The following values are all machine-learning estimates of the named functional's results, rather than calculations or measurements. Some random noise has been added.

Estimated r2SCAN meta-GGA predicts the best-site segregation energy for Zn at an interstitial site at the Si(110) face beneath a layer of Lu (hcp) (remark: an idealized interface) to be -2.4 eV.
The estimated HSE06 hybrid DFT prediction for the binding energy (positive if they attract) (between neutral defects) of Te on O's site next to interstitial B in α-quartz SiO2 (P3221) is -1.0 eV.
Evaluating the pairing energy (energy cost of separating the pair) for neutral pair from neutral constituents for a vacancy of Al next to Sn on Al's site in rhombohedral LaAlO3 (R-3c) with estimated HSE06 hybrid DFT gives about 4.3 eV.
Next is the H–Au complex (H_i–Au_i) in cubic O3Y2, where estimated HSE06 hybrid DFT puts the Eb (positive = bound) for neutral pair from neutral constituents at 3.0 eV.
Applied to an extra Mn atom between lattice sites at the interface of GdSi on SiGe(110) (remark: an idealized interface), estimated r2SCAN meta-GGA gives the bulk-to-interface transfer energy (dopant energy at the best interface site minus that in the semiconductor) as -3.83 eV.
As for a complex of bromine on a lattice site and a carbon interstitial (Br$_\text{Ge}$–C$_\text{i}$) in Ge, the pair binding energy for neutral pair from neutral constituents (> 0 is attractive) with estimated HSE06 hybrid DFT comes out at 1.8 eV.
The estimated HSE06 hybrid DFT functional places the binding energy Eb (neutral defects, energy cost of separating the pair) for a pair made of Cr substituting for Si and a Ru interstitial in zinc-blende SiC at 2.57 eV.
If estimated HSE06 hybrid DFT is used for germanium containing one Co atom in an interstitial position attached to a vacancy whose nearest neighbours include three Sn (remark: all defects neutral), the resulting incremental interstitial binding energy is 2.16 eV.
At the estimated HSE06 hybrid DFT level, the attachment energy (one extra neutral interstitial joining a neutral cluster, positive if bound) for one F atom in an interstitial position added to a dopant-vacancy complex of composition SnV in germanium is 1.54 eV.
[estimated r2SCAN meta-GGA] The energy of segregation (dopant at the optimal interface site minus dopant in the semiconductor) for a single In atom replacing Si in the interfacial region of amorphous AlO1.29N0.14/Si(100) (remark: an idealized interface; a learned potential made the glass) is -0.2 eV.
Estimated r2SCAN meta-GGA predicts the energy of segregation (dopant at the optimal interface site minus dopant in the semiconductor) for interstitial Cr at the interface that Si(111) forms with NiGe (MnP type) (remark: an idealized interface) to be -1.9 eV.
The estimated r2SCAN meta-GGA value of the interfacial dopant segregation energy for interstitial Pt in the interfacial region of amorphous Zr0.7La0.3O1.85/Si(100) (remark: an idealized interface; a learned potential made the glass) is -0.2 eV.
For the Zn-F pair (Zn_Si–F_i) in 4H-silicon carbide, we find the estimated HSE06 hybrid DFT E_bind (positive = bound) for neutral pair from neutral constituents to be 1.2 eV.
Using estimated r2SCAN meta-GGA, we find that the relaxed interfacial work of separation for Ca(001) on WC-terminated W2C(110) with N at 11.7 atoms per nm² where the two meet (remark: not checked against measurements) is 2.5 J/m^2.
In this work, the binding energy (positive if they attract) (between neutral defects) for Mn on La's site next to Se on O's site in rhombohedral LaAlO3 (R-3c) at the estimated HSE06 hybrid DFT level is 2.1 eV.
For reference, the estimated HSE06 hybrid DFT binding energy (isolated defects minus complex) for neutral defects for the Sr-F pair (Sr_In–F_i) in monoclinic InGaZnO4 (IGZO) (P2/m, no. 10, ordered alloy phase) is 0.5 eV.
With the estimated r2SCAN+rVV10 functional, the relaxed interfacial work of separation for NiAl(110)/B-terminated ZrB2(0001) with F impurities at 1.2e15 cm⁻² between film and substrate (remark: this method has passed no lab check, and failed one on pairs that react) works out to 1.66 J/m^2.
The estimated r2SCAN meta-GGA prediction for the segregation energy of a single Mn interstitial at the junction of VSi2 and Ge(111) (remark: an idealized interface) is about -3.5 eV.
